Formula, Space group, Functional, Re(ε) at 633 nm
orthorhombic La₄ZnIn₂, Immm, ML-r2SCAN meta-GGA, -3.7
rhombohedral Li₆Al₁₅GePdRh₁₀, R3̄m, ML-r2SCAN meta-GGA, -5.0